Properties predicted by machine learning for real and hypothetical materials (not calculations).

ML-r2SCAN+rVV10 run on N12H10Cl3P (C2/c) finished: electron effective mass m* = 3.9 m₀
ML-r2SCAN run on KRaBiO4 (P-1) finished: electron effective mass m* = 0.60 m₀